ML-r²SCAN+U predicts that CaMn3Ga4SeO13 (P-1) has a hole mass of 8.6 m_e.
ML-r²SCAN+rVV10 predicts that tetragonal ordered Ca2Cd2AtI0.5Br0.5N2 (I-4, No. 82) has a hole mass of 2.92 m_e.
ML-r2SCAN meta-GGA gives MnSc2Se4 (Fd-3m) a hole mass of 0.82 m_e.
ML-r²SCAN+rVV10 gives rhombohedral BaCaPBr (R3m, No. 160) a hole mass of 4.1 m_e.
ML-HSE06 with spin-orbit coupling where it matters, averaged at 300 K, over all directions predicts that rhombohedral TlPS2 (R-3m, No. 166) has a mean hole mass in HSE06 of 0.61 mₑ.
ML-r²SCAN+rVV10 gives triclinic C10H9Cl2MgN3 (P-1, No. 2) a hole mass of 6.5 m_e.
ML-r²SCAN+rVV10 gives monoclinic FrKSr4Mg2H14 (Cc, No. 9) a hole mass of 1.99 m_e.
ML-r²SCAN+rVV10 gives monoclinic ordered Cs0.5Rb0.5NaS (C2/m, No. 12) a hole mass of 2.69 m_e.
ML-r²SCAN+U predicts that Ba3V7Ge2O24 (P4212) has a hole mass of 24.2 m_e.
ML-r2SCAN meta-GGA predicts that monoclinic Rb14BaTe7O7F32 (C2/m, No. 12) has a hole mass of 21.2 m_e.
ML-r²SCAN+rVV10 gives monoclinic Pb2CeCl8 (C2/m, No. 12) a hole mass of 2.12 m_e.
ML-r²SCAN+rVV10 predicts that H18C21SN3 (P21) has a hole mass of 7.3 m_e.
ML-r2SCAN meta-GGA predicts that Na2PtWO6 (R3) has a hole mass of 3.4 m_e.
ML-r²SCAN+rVV10 predicts that C24H32Lu2O22 (P-1) has a hole mass of 11.1 m_e.
ML-r²SCAN+U predicts that tetragonal Ca2CrTaO6 (I4mm, No. 107) has a hole mass of 4.7 m_e.
ML-r²SCAN+U predicts that tetragonal BeSn2Si2O7 (P-42_1m, No. 113) has a hole mass of 2.06 m_e.